Estimates for ideal, clean interfaces

With ML-predicted r2SCAN+rVV10, we obtain for Fm-3m NdSe(100) on P6/mmm YCu5(0001) a work of separation of 1.7 J/m².
Calculations on Fm-3m CdF2(110) on Pnma YAlO3(001) with ML-predicted r2SCAN+rVV10 yield a work of separation of 1.8 J/m².
Calculations on a CdUO4 (010) (Cmmm)/RbCaF3 (100) (Pm-3m) stack with ML-predicted r2SCAN+rVV10 yield a work of separation of 0.6 J/m².
With ML-predicted r2SCAN+rVV10, we obtain for a Ti9Se2 (010) (Pbam)/InBi (001) (P4/nmm) stack a work of separation of 1.3 J/m².
Calculations on a HgIn (01-12) (R-3m)/ZnSb2O6 (100) (P42/mnm) stack with ML-predicted r2SCAN+rVV10 (remark: this method failed a lab check: work of separation) yield a work of separation of 1.2 J/m².
Calculations on a Zn (0001) (P63/mmc)/MoS2 (0001) (R3m) stack with ML-predicted r2SCAN+rVV10 (remark: this method failed a lab check: work of separation) yield a work of separation of 0.4 J/m².
Calculations on the Ba (110)–ScPO4 (100) interface with ML-predicted r2SCAN+rVV10 (remark: this method failed a lab check: a work of adhesion's change between two substrates) yield a work of separation of 0.8 J/m².
Calculations on a Co2Si (001) (Pnma)/TiSi2 (111) (Fddd) stack with ML-predicted r2SCAN+rVV10 yield a work of separation of 3.8 J/m².
Calculations on a Ni3P (110) (I-4)/YZn (110) (Pm-3m) stack with ML-predicted r2SCAN+rVV10 yield a work of separation of 3 J/m².
Calculations on I-42d CuInTe2(110) on F-43m NbRuSb(110) with ML-predicted r2SCAN+rVV10 yield a work of separation of 2 J/m².
Calculations on a Ti5Se4 (110) (I4/m)/ZrH2 (101) (I4/mmm) stack with ML-predicted r2SCAN+rVV10 yield a work of separation of 1.2 J/m².
Calculations on an Ag (111) (Fm-3m)/CaZnF4 (101) (I41/a) stack with ML-predicted r2SCAN+rVV10 (remark: this method failed a lab check: work of separation) yield a work of separation of 0.6 J/m².
Calculations on a VN (100) (Fm-3m)/TaP (001) (I41md) stack with ML-predicted r2SCAN+rVV10 yield a work of separation of 3.6 J/m².
With ML-predicted r2SCAN+rVV10, we obtain for R-3m PtTe(0001) on I4/mmm Sr4As2O(001) (remark: this method failed a lab check: work of separation) a work of separation of 0.8 J/m².
With ML-predicted r2SCAN+rVV10, we obtain for an In (101) (I4/mmm)/Hf2S (0001) (P63/mmc) stack a work of separation of 3 J/m².
With ML-predicted r2SCAN+rVV10, we obtain for a PtAl (100) (P213)/Cr2AlC (0001) (P63/mmc) stack a work of separation of 4.1 J/m².
Calculations on P63/mmc Mg(10-10) on R-3m KHoS2(0001) with ML-predicted r2SCAN+rVV10 (remark: this method failed a lab check: work of separation) yield a work of separation of 0.2 J/m².
With ML-predicted r2SCAN+rVV10, we obtain for a ZrNi3 (10-10) (P63/mmc)/LaNi2 (100) (Fd-3m) stack a work of separation of 3.6 J/m².
Calculations on a Mo2GaC (0001) (P63/mmc)/BaSnO3 (100) (Pm-3m) stack with ML-predicted r2SCAN+rVV10 (remark: this method failed a lab check: work of separation) yield a work of separation of 2.9 J/m².
With ML-predicted r2SCAN+rVV10, we obtain for a PaIr3 (100) (Pm-3m)/4H SiC (11-20) stack (remark: this method failed a lab check: work of separation) a work of separation of 3.8 J/m².
With ML-predicted r2SCAN+rVV10, we obtain for P-3m1 CaI2(0001) on Pnma MoO3(100) a work of separation of 0.2 J/m².
Calculations on R-3c Ti2O3(0001) on R-3m Ca2PI(0001) with ML-predicted r2SCAN+rVV10 (remark: this method failed a lab check: work of separation) yield a work of separation of 0.5 J/m².
With ML-predicted r2SCAN+rVV10, we obtain for a ZrRu (110) (Pm-3m)/Hf3Al3C5 (0001) (P63/mmc) stack a work of separation of 3.4 J/m².
Calculations on an YbSi2 (10-11) (P6/mmm)/Ru5Si3 (110) (Pbam) stack with ML-predicted r2SCAN+rVV10 yield a work of separation of 3.8 J/m².